Surrogate-model predictions

When the S-Al pair (S_O–Al_Zn) in IGZO (InGaZnO4) (P2/m) (ordered alloy structure) is calculated with estimated DFT-HSE06, the binding energy (positive if they attract) (Al_Zn(+1) + S_O(+2) → Al_Zn–S_O(+3)) is -0.99 eV. When the Y-W pair (Y_Al–W_Al) in wurtzite aluminum nitride (P6_3mc) is calculated with ML-predicted DFT-HSE06, the binding energy (positive if they attract) (Fermi level at the valence band's top) is -0.05 eV. We ran estimated DFT-HSE06 on the Ga-Co pair (Ga_i–Co_i) in beta-gallium(III) oxide (C2/m) and found that its binding energy (positive if they attract) (Fermi level at mid-gap) is -1.41 eV. When the vacancy-vacancy pair (Vac_Ga–Vac_Ga) in 3C-gallium(III) phosphide is calculated with ML-predicted DFT-HSE06, the binding energy (positive if they attract) (v_Ga(-3) + v_Ga(-2) → v_Ga–v_Ga(-5)) is -1.47 eV. We ran surrogate DFT-HSE06 on the Li-Cl pair (Li_i–Cl_i) in wurtzite gallium(III) nitride (P6_3mc) and found that its binding energy (positive if they attract) (Cl_i(+1) + Li_i(+1) → Cl_i–Li_i(+2)) is -0.06 eV. When the Li-C pair (Li_i–C_i) in silicon-I is calculated with surrogate DFT-HSE06, the binding energy (positive if they attract) (C_i(-1) + Li_i(+1) → C_i–Li_i(0)) is 1.21 eV. When the Zn-Ca pair (Zn_La–Ca_La) in rhombohedral LAO is calculated with ML-predicted DFT-HSE06, the binding energy (positive if they attract) (Ca_La(-1) + Zn_La(0) → Ca_La–Zn_La(-1)) is 0.12 eV. When the Mg-B pair (Mg_Si–B_C) in 4H-silicon carbide is calculated with estimated DFT-HSE06, the binding energy (positive if they attract) (B_C(-1) + Mg_Si(0) → B_C–Mg_Si(-1)) is 1.14 eV. We ran ML-DFT-HSE06 on interstitial H next to interstitial N in α-quartz SiO2 (P3221) and found that its binding energy (positive if they attract) (H_i(+1) + N_i(-1) → H_i–N_i(0)) is 3.59 eV. We ran surrogate DFT-HSE06 on the Ta-K pair (Ta_Hf–K_Hf) in ferroelectric orthorhombic hafnia and found that its binding energy (positive if they attract) (K_Hf(-1) + Ta_Hf(+1) → K_Hf–Ta_Hf(0)) is 0.55 eV. When the Sb-Ni pair (Sb_Sn–Ni_Sn) in rutile stannic oxide (P4_2/mnm) is calculated with ML-estimated DFT-HSE06, the binding energy (positive if they attract) (between neutral defects) is 2.02 eV. When the Sn-Mg pair (Sn_Al–Mg_Al) in α-aluminum oxide (R-3c) is calculated with ML-DFT-HSE06, the binding energy (positive if they attract) (Mg_Al(-1) + Sn_Al(-1) → Mg_Al–Sn_Al(-2)) is -0.31 eV. We ran ML-DFT-HSE06 on the Cr-Al pair (Cr_i–Al_C) in cubic diamond (carbon) and found that its binding energy (positive if they attract) (Al_C(-1) + Cr_i(+1) → Al_C–Cr_i(0)) is 1.91 eV. When the C-Ba pair (C_Si–Ba_Si) in disilicon dinitride oxide (Si2N2O) (Cmc2_1) is calculated with ML-predicted DFT-HSE06, the binding energy (positive if they attract) (Ba_Si(+1) + C_Si(+1) → Ba_Si–C_Si(+2)) is 1.32 eV. When N on O's site next to Si on Ti's site in anatase TiO2 (I41/amd) is calculated with estimated DFT-HSE06, the binding energy (positive if they attract) (N_O(-1) + Si_Ti(0) → N_O–Si_Ti(-1)) is 0.11 eV. We ran surrogate DFT-HSE06 on the Y-Sn pair (Y_Si–Sn_Si) in beta-silicon nitride (P6_3/m) and found that its binding energy (positive if they attract) (Sn_Si(0) + Y_Si(0) → Sn_Si–Y_Si(0)) is 0.07 eV.